Rough figures, taken from calculations and perturbed at random.

Result for the Σ13(510) boundary of Cu with C occupying interstitial position 2, approximate LDA (VASP, on a learned potential's structure, mesh ang: 32) level, segregation energy per defect: about -1.1 eV.
What does approximate r²SCAN (VASP, on a learned potential's structure, coarse mesh) give for the segregation energy per defect of a 2-fold supercell of the Σ5(210) iridium grain boundary with phosphorus and boron co-segregated to interstitial sites 1 and 2 respectively? -1.7 eV.
In the approximate HSE06 (VASP, on a learned potential's structure, coarse mesh) description of a Σ27(552) molybdenum grain boundary with carbon segregated to interstitial position 2 and sulfur to the tight substitutional position, the segregation energy per defect is about -2.62 eV.
Based on approximate r²SCAN (Ansatz, on a learned potential's structure, cutoff ev: 700, mesh ang: 32), the segregation energy per defect for the O-decorated Ru (10-11) grain boundary (interstitial sites 1 and 2 occupied) is estimated at about -1.8 eV.
For a system consisting of a Σ5(210) copper grain boundary with carbon segregated to interstitial site 2 in a 2-fold supercell, the approximate r²SCAN (Ansatz, on a learned potential's structure, coarse mesh) segregation energy per defect is about -0.9 eV.
The table lists the approximate r²SCAN (VASP, on a learned potential's structure, cutoff ev: 450, mesh ang: 32, semicore: True) segregation energy per defect for the O-doped Mo Σ13(510) boundary (dopant on the loose substitutional site) as about -0.78 eV.
With approximate r²SCAN, the segregation energy per defect for a Σ3(111) grain boundary in Cu with O for its tight atom, in a 7-fold cell is 0.2 eV.
If approximate r²SCAN (Ansatz, on a learned potential's structure, coarse mesh) is used for the Rh Σ5(210) GB with Si and P interstitials at sites 1 and 2, respectively, the resulting segregation energy per defect is -0.58 eV.
Within approximate r²SCAN (VASP, on a learned potential's structure, cutoff ev: 450, mesh ang: 32), the segregation energy per defect for Cu Σ3(110) twist GB with S_i at site 1 comes to about -0.35 eV.
For a Σ = 3 (111) boundary in copper with one Si_Cu (large-volume site) and one vacancy V_Cu (small-volume site) per 3× cell, the segregation energy per defect at the approximate r²SCAN level of theory is about -0.48 eV.
As for the Mo Σ3(111) GB with interstitial O at site 1, the segregation energy per defect with approximate r²SCAN comes out at about -2.4 eV.
Based on approximate r²SCAN, the segregation energy per defect for a Σ11(113) copper grain boundary containing interstitial oxygen at position 1 in a 4-fold supercell is estimated at -0.58 eV.
Question: For a Σ11(332) grain boundary in Mo with C in hole 3 and C for its roomy atom and O for its tight atom, what is the segregation energy per defect in approximate r²SCAN? Answer: about -0.75 eV.
